Estimated by a model fitted to DFT

formula, method, W_sep [J m⁻²]
tetragonal VNi3(112)/3C-Ag(111) stack, ML-estimated r2SCAN+rVV10, 3